At the ML-r²SCAN+rVV10 level, Cs4Rb2Li3Nb2Se12 (P21) shows a volume per atom of 32.7 A^3/atom.

At the ML-r2SCAN level, orthorhombic lanthanum tin germanide (La2SnGe2) (Cmmm) shows a perceptual lightness L* of 76.6.

According to ML-r²SCAN shifted to the HSE06 gap, orthorhombic indium plutonium oxide (In2PuO5) (Cmcm) has an optical absorption coefficient for vertical transitions at a wavelength of 589 nm of 0.0 per μm.

At the ML-r²SCAN+U level, monoclinic Ba1 Ni1 O6 Si2 (C2/c) (T = 300 K) shows a percentage share of four-phonon interactions in the scattering of heat-conducting phonons of 7.3.

At the ML-r²SCAN+U level, double perovskite Sr2InOsO6 shows a calculated density of 7.28 g/cc.

According to ML-r²SCAN+rVV10, orthorhombic cesium palladium antimonide (Cs2PdSb2) (Cmcm) has a vibrational Helmholtz energy A_vib at 50 K of 11.7 meV per atom.

At the ML-r²SCAN+rVV10 with HSE06 band edges level, the SrGeO3(10-1)/CaWO4(101) heterointerface shows a conduction band offset Ec(film) − Ec(substrate) of -0.80 eV.

At the ML-r2SCAN level, a trigonal C1 Fe2 N2 O2(10-12) slab (P-3m1) shows a mean in-plane tensile surface stress of 0.85 N/m.